Note: every value here is a machine-learned estimate of the named method's result; none was calculated or measured. Some random noise has been added.

The ML-hybrid DFT (HSE06) interstitial-to-cluster binding energy for the vacancy-dopant cluster NV in diamond cubic silicon after capturing an interstitial scandium atom (remark: all defects neutral) is 4.3 eV.
The ML-hybrid DFT (HSE06) prediction for the E$_{bind}$ (positive if bound) for neutral defects of selenium substituting for oxygen next to a missing silicon atom in disilicon dinitride oxide (Cmc2$_1$) is about 5.2 eV.
Q: What is the ML-DFT (r2SCAN) relaxed separation energy per unit area for Ag(111)/rock salt-type VN(001) with 2.4 atoms of carbon per square nanometre between film and substrate (remark: not checked against measurements)? A: about 1.12 J m-2.
Within the ML-hybrid DFT (HSE06) approximation, the binding energy (positive if they attract) (between neutral defects) for a pair made of a substitutional Mg impurity at the Be site and an O-site vacancy (Mg_Be–V_O) in wurtzite BeO takes the value 0.81 eV.
Estimated interstitial-to-cluster binding energy for Si containing interstitial zinc attached to the dopant-decorated vacancy AlV (remark: all defects neutral) (ML-hybrid DFT (HSE06)): 3.8 eV.
[ML-hybrid DFT (HSE06)] The E_bind (positive means attraction) for neutral defects for a substitutional beryllium dopant next to a chromium interstitial in diamond cubic silicon (Fd3̄m, #227) is 2.00 eV.
For a single vanadium interstitial at the interface that Ge(001) forms with VNi2 (remark: an idealized interface), the segregation energy (dopant energy at the best interface site minus that inside the semiconductor) expected from ML-DFT (r2SCAN) is about -2.2 eV.
The ML-hybrid DFT (HSE06) result for the E_bind for neutral defects (energy released on pairing) of a defect pair of vanadium on a lattice site and beryllium on a lattice site in Si-I is 1.63 eV.
The value we adopt for the ML-hybrid DFT (HSE06) Eb for neutral pair from neutral constituents (energy cost of separating the pair) of a defect pair of Cr replacing Si and C replacing Ge in zincblende Si0.5Ge0.5 (F-43m, an ordered alloy) is 0.4 eV.
According to ML-hybrid DFT (HSE06), the association energy for neutral pair from neutral constituents (energy released on pairing) for the Li interstitial neighboring the Fe interstitial in B3 AlAs equals 0.91 eV.
Going by ML-hybrid DFT (HSE06), the association energy for neutral defects (energy released on pairing) for a complex of an interstitial iron atom and a zinc substitutional in Si should be 1.9 eV.
